Estimated by a model fitted to DFT

formula & space group & system & functional & remark & result \\
\hline
theta-alumina & - & Ti atom occupying an Al lattice site next to a C atom occupying an O lattice site & surrogate HSE & shallow levels aren't counted & (−/0) charge transition level above the VBM 3.81 eV \\
wurtzite aluminum nitride & P6$_{3}$mc & Ni at an interstitial site next to a Ga atom occupying an Al lattice site & ML-predicted HSE & - & E$_{bind}$ for (Ga$_{Al}$-Ni$_{i}$)$^{-}$ from Ga$_{Al}^{0}$ + Ni$_{i}^{-}$ (energy cost of separating the pair) 0.26 eV \\